Approximate values: calculated results with some random noise added.

The top of the highest hop in which the guest moves obtained with approximate HSE06 hybrid DFT for diffusion of the Be_In-V_In complex in bixbyite indium oxide (q = -4) (remark: The guest and the vacancy have formal charges of one sign, so they may repel, and be kept together only by the definition) is 1.63 eV.
System: vanadium diffusing interstitially in aluminum arsenide (AlAs) (q = 0, unpaired electrons: 5); functional: approximate HSE06 hybrid DFT; migration barrier (in all three dimensions): about 0.7 eV.
Approximate HSE06 hybrid DFT predicts the transition level above valence band (+1/0) for the vacancy-nitrogen pair (V_Se–N_Se) in 2H-tungsten diselenide to be about -0.06 eV.
The value we adopt for the approximate r2SCAN meta-GGA transition level above valence band (0/-1) of a nitrogen atom occupying an oxygen lattice site in cassiterite (tin dioxide) is about 1.73 eV.
Density functional theory with approximate HSE06 hybrid DFT puts the binding energy (positive if they attract) (between neutral defects) for the hydrogen-sodium pair (H_i–Na_Mg) in magnesium oxide (MgO) at about 5.80 eV.
For zinc substituted for germanium or silicon at the interface of Si0.75Ge0.25 grown on Si(001) (1.69×10¹⁴/cm²) (remark: the alloy is an ordered stand-in), the partition energy (inside Si0.75Ge0.25 less inside Si) expected from approximate r2SCAN meta-GGA is about -0.3 eV.
Our approximate HSE06+SOC estimate of the electron barrier from the first layer into the second for the gallium antimonide–InxGa1−xAs (x = 0.625) heterointerface, strained to GaSb (110) is about -0.9 eV.
For a system consisting of the zinc oxide–MgxZn1−xO (x = 0.1875) heterointerface, strained to GaN (10−10), the approximate HSE06+SOC electron barrier from the first layer into the second is 0.17 eV.
For the scheelite-type SrZnF4(112)/K2NiF4-type Ba2ZrS4(110) interface, we find the approximate r2SCAN+rVV10 with HSE06 band edges conduction offset (film less substrate) to be about 1.73 eV.
Going by approximate HSE06 hybrid DFT, the binding energy (positive if they attract) (C_O(+4) + H_i(+1) → C_O–H_i(+5)) for C on O's site next to interstitial H in beta-Ga2O3 (C2/m) (remark: C_O–H_i(+5) may not be converged; the host may rearrange around C_O–H_i(+5)) should be about -1.63 eV.
For Mg in place of Ge or Si at the interface of Si0.5Ge0.5 on Si(110) (1.19×10¹⁴ per cm²) (remark: another sort of site lies lower; the alloy is an ordered stand-in), we find the approximate r2SCAN meta-GGA segregation energy (from the interior of Si) to be about -0.5 eV.
The short answer is that the approximate HSE06 hybrid DFT binding energy (positive if they attract) (between neutral defects) for the fluorine-aluminum pair (F_O–Al_Ga) in IGZO (InGaZnO4) (P2/m, ordered alloy phase) is 0.6 eV.
Approximate HSE06 hybrid DFT binding energy (positive if they attract) (between neutral defects) for the fluorine-gallium pair (F_i–Ga_Si) in silicon (Si): about 1.91 eV.
For the magnesium-gallium pair (Mg_Ti–Ga_Ti) in rutile titanium dioxide (remark: sensitive to the host's soft mode; Ga_Ti–Mg_Ti(0) may not be converged), the transition level above valence band (0/-3) expected from approximate r2SCAN meta-GGA is about -0.57 eV.
For AlGaN2(000-1) contacted by Pd2Ge (remark: this method failed its lab check), the hole barrier at the approximate r2SCAN with HSE06 band edges level of theory is 1.44 eV.
Going by approximate HSE06 hybrid DFT, the binding energy (positive if they attract) (between neutral defects) for the vacancy-silicon pair (V_O–Si_Zr) in m-zirconia should be 0.62 eV.
